Predictions of a model fitted to DFT for possibly hypothetical materials (not simulated directly).

We ran ML-r2SCAN+rVV10 with HSE06 band edges on monolayer WSSe (S side down) on Co(10-10) (remark: this method failed a lab check) and found that its Φ_Bn is 0.56 eV.
We ran ML-r2SCAN+rVV10 with HSE06 band edges on 1L-WS2 supported on Ag(100) (remark: this method failed a lab check) and found that its Φ_Bn is 0.49 eV.
We ran ML-r2SCAN+rVV10 with HSE06 band edges on 1L-MoSSe (S side down) supported on ZrSiTe (remark: this method failed a lab check) and found that its Φ_Bn is 0.63 eV.
When monolayer GaSe on Ti2CCl2 is calculated with ML-r2SCAN+rVV10 with HSE06 band edges (remark: this method failed a lab check), the Φ_Bn is 1.36 eV.
We ran ML-r2SCAN+rVV10 with HSE06 band edges on 1L-SnO supported on Cr(110) (remark: this method failed a lab check) and found that its Φ_Bn is 1.68 eV.
When 1L-SnS supported on Nb2CS2 is calculated with ML-r2SCAN+rVV10 with HSE06 band edges (remark: this method failed a lab check), the Φ_Bn is 1.90 eV.
When monolayer SnS2 on NiTe2 is calculated with ML-r2SCAN+rVV10 with HSE06 band edges (remark: this method failed a lab check), the Φ_Bn is 0.25 eV.
When 1L-GeS supported on Au(111) is calculated with ML-r2SCAN+rVV10 with HSE06 band edges (remark: this method failed a lab check), the Φ_Bn is 1.27 eV.